Within ML-r2SCAN with HSE06 band edges, indium on the silicon site in ZnBeSi2N4 (space group I-4) (remark: further charges may be stable) is found to have a (0/-) CTL above the VBM of 1.2 eV.
Within ML-HSE06, Si on P's site in InGa3P4 (space group P-43m) (remark: further charges may be stable) is found to have a (0/-) CTL above the VBM of 0.2 eV.
A native oxygen interstitial in GaNb3O9 (space group Pmc21) was studied in ML-r2SCAN with HSE06 band edges (remark: further charges may be stable), where its (0/-) CTL above the VBM equals 2.3 eV.
Within ML-HSE06, tin on the tellurium site in LaBi3Te6 (space group P21/m) (remark: further charges may be stable) is found to have a (0/-) CTL above the VBM of 0.4 eV.
Niobium on the silicon site in MnAl2Si (space group P42/mnm) was studied in ML-r2SCAN with HSE06 band edges (remark: further charges may be stable), where its (0/-) CTL above the VBM equals 0.8 eV.
An aluminum-on-sulfur antisite defect in CaAl2S4 (space group Pnma) was studied in ML-r2SCAN with HSE06 band edges (remark: further charges may be stable), where its (0/-) CTL above the VBM equals 3.1 eV.
Within ML-r2SCAN+rVV10 with HSE06 band edges, indium on the molybdenum site in MoSeS (space group R3m) (remark: further charges may be stable) is found to have a (0/-) CTL above the VBM of 0.3 eV.
Lithium on the magnesium site in MgZrN2 (space group I41/amd) was studied in ML-r2SCAN with HSE06 band edges (remark: further charges may be stable), where its (0/-) CTL above the VBM equals 0.0 eV.
K on Ba's site in BaZn2(PO4)2 (space group P21/c) was studied in ML-DD-RSH-CAM (remark: further charges may be stable), where its (0/-) CTL above the VBM equals 2.4 eV.
Gold on the tellurium site in SiAsTe3 (space group R-3) was studied in ML-r2SCAN+rVV10 with HSE06 band edges (remark: further charges may be stable), where its (0/-) CTL above the VBM equals 0.1 eV.
Within ML-r2SCAN with HSE06 band edges, carbon on the phosphorus site in BeSnAsP (space group I212121) (remark: further charges may be stable) is found to have a (0/-) CTL above the VBM of 0.0 eV.
Eu on Bi's site in Bi2Te2Se (space group R-3m) was studied in ML-r2SCAN+rVV10 with HSE06 band edges (remark: further charges may be stable), where its (0/-) CTL above the VBM equals 0.3 eV.